Machine-learning estimates, not calculations

## fluorite CaF2, nearest-neighbor pair of oxygen on the fluorine site and nitrogen at a fluorine site
ML-HSE06 results
remark: shallow levels aren't counted
ε(+2/+1) referenced to the valence band edge: 2.62 eV

## zinc-blende InP (F-43m), As at an In site paired with Si at a P site
ML-predicted HSE06 results
stabilization energy of the pair in As_In(+2) + Si_P(-1) → As_In–Si_P(+1): 1.21 eV

## alpha-Al2O3 (R-3c), complex of Li on the Al site and N on the O site
surrogate HSE06 results
binding energy (positive if they attract) (Li_Al(-1) + N_O(0) → Li_Al–N_O(-1)): 1.23 eV

## diamond cubic Si (Fd-3m), Pd on the Si site beside Pd replacing a Si atom
estimated HSE06 results
pair binding energy at total charge -1: 1.25 eV

## Ga2O3 (C2/m), W(i)(+3), β-phase
estimated r2SCAN results
diffusion barrier: 1.53 eV

## In0.5Ga0.5As, with In and Ga in alternate (001) planes (the real alloy is mostly random), Fe on In's site next to Fe on In's site
estimated HSE06 results
remark: shallow levels aren't counted
transition level for 0/-1 relative to the VBM: 0.47 eV

## LaAlO3 (R-3c), migration of interstitial H, rhombohedral, charge +1
ML-HSE06 results
migration barrier: 0.5 eV

## HfZrO4 (Pc), nearest-neighbour configuration of one H atom in an interstitial position and the Cd-on-Zr substitution, an ordered alloy
ML-predicted HSE06 results
binding energy (positive if they attract) (Cd_Zr(+1) + H_i(+1) → Cd_Zr–H_i(+2)): 0.31 eV

## ZnO (P63mc), C migration by the vacancy mechanism, wurtzite, on O's site, paired with a vacancy of O, charge -2
surrogate HSE06 results
migration barrier: 2.83 eV

## bixbyite Sc2O3, Ca replacing a Sc atom next to a Fe_Sc substitution
surrogate HSE06 results
remark: shallow levels aren't counted
transition level above valence band (0/-1): 1.31 eV

## diamond (C), O on C's site next to Sr on C's site
surrogate HSE06 results
defect-pair binding energy for O_C(+1) + Sr_C(+1) → O_C–Sr_C(+2): 4.53 eV

## rutile GeO2 (P42/mnm), Hf_Ge substitutional defect paired with substitutional Se on the O site at nearest-neighbour distance
ML-predicted HSE06 results
remark: shallow levels aren't counted
transition level below conduction band (+1/0): 2.62 eV

## 4H-SiC (P63mc), Mg at a Si site paired with substitutional Se on the Si sublattice
ML-predicted HSE06 results
binding energy of the pair in charge state -1: 1.21 eV

## BeO (P63mc), interstitially diffusing Sb [-1], wurtzite
surrogate HSE06 results
rate-limiting migration barrier: 1.58 eV

## SnO2, interstitial Ti atoms in the +2 charge state, rutile
ML-r2SCAN results
long-range migration barrier: 1.16 eV

## BAs (F-43m), Ru migration by the interstitial mechanism, zinc-blende, charge +2
ML-predicted r2SCAN results
migration barrier: 2.59 eV

## litharge-type SnO, interstitial Cu atom paired with Ga on the Sn sublattice at nearest-neighbour distance
ML-estimated HSE06 results
neutral-state association energy: 0.89 eV

## wurtzite AlN, Ni at an interstitial site and Cl at a site normally held by N on neighbouring sites
surrogate HSE06 results
remark: shallow levels aren't counted
energy of the +2/+1 transition above the valence band top: 4.05 eV

## monoclinic ZrO2, nearest-neighbor pair of Sc replacing a Zr atom and substitutional C on the Zr sublattice
surrogate HSE06 results
remark: shallow levels aren't counted
-3/-5 thermodynamic level (from VBM): 4.97 eV

## sphalerite ZnTe, nearest-neighbor pair of a Te vacancy and a Re_Zn substitution
ML-predicted HSE06 results
remark: shallow levels aren't counted
transition level for 0/-1 relative to the VBM: 1.78 eV

## anatase TiO2, Al_Ti-Be_Ti pair
ML-estimated HSE06 results
binding energy (positive if they attract) (Al_Ti(-1) + Be_Ti(-2) → Al_Ti–Be_Ti(-3)): -0.04 eV

## AlAs, +2 state of diffusing Re interstitials, zinc-blende
ML-estimated r2SCAN results
migration barrier: 1.46 eV

## polar orthorhombic HfO2 (Pca21), interstitial Co atom directly beside the Y_Hf substitutional defect
ML-HSE06 results
binding energy in the neutral charge state: 4.17 eV

## α-quartz SiO2, 1NN complex of Be on the Si sublattice with the Ga-on-Si substitution
ML-HSE06 results
complex binding energy with E_F at the conduction band's bottom: -2.01 eV

## β-Si3N4 (P63/m), Mn_Si substitutional defect adjacent to a single C atom replacing N
ML-predicted HSE06 results
remark: shallow levels aren't counted
transition level for -1/-2 relative to the VBM: 3.29 eV

## alpha-Ge, single Sb atom replacing Ge paired with F on the Ge sublattice at nearest-neighbour distance
ML-predicted HSE06 results
remark: shallow levels aren't counted
transition level below conduction band (+1/0): 0.47 eV

## wurtzite GaN, nearest-neighbor pair of a Be atom at an interstitial site and O in place of one N atom
ML-predicted HSE06 results
binding energy (positive if they attract) (between neutral defects): 0.04 eV

## InGaZnO4 (P2/m), Ba-on-Zn substitution with an interstitial Mn atom as its nearest neighbour, an ordered alloy
ML-HSE06 results
complex binding energy, Ba_Zn(0) + Mn_i(+4) → Ba_Zn–Mn_i(+4): 0.07 eV

## zinc-blende GaP (F-43m), 1NN complex of an extra C atom between lattice sites with Y on the Ga sublattice
estimated HSE06 results
energy lowering upon pairing, Y_Ga(0) + C_i(-1) → Y_Ga–C_i(-1): 0.46 eV

## SiGe, ordered as zinc blende (the real alloy is random), P on Si's site next to Zn on Si's site
surrogate HSE06 results
energy gain upon P_Si(+1) + Zn_Si(-2) → P_Si–Zn_Si(-1): 0.64 eV

## bulk hexagonal BN, Cl atom occupying a N site paired with Ga at a N site
ML-predicted HSE06 results
remark: shallow levels aren't counted
transition level above valence band (0/-1): 4.89 eV